Machine-learning estimates, not calculations

ML-estimated r2SCAN+rVV10 run on R-3c Ti2O3(01-12) on Fm-3m ZrB12(100) finished: work of separation = 2.81 J/m²
ML-estimated r2SCAN+rVV10 run on Ac(111)/CaAgAs(0001) junction (remark: this method failed a lab check: work of separation) finished: work of separation = 1.04 J/m²